Predictions of a model fitted to DFT for possibly hypothetical materials (not calculations).

formula & symmetry & functional & result \\
\hline
Cr6Ru5Pt & Immm & ML-r²SCAN & optical absorption per unit volume of a small spherical particle in water between 700 and 1350 nm 3.4 μm²/μm³ \\
As1 Ba2 I1 & R$\bar{3}$m & ML-r2SCAN with spin–orbit coupling & valence-band spin-splitting constant 0.000 eV Å \\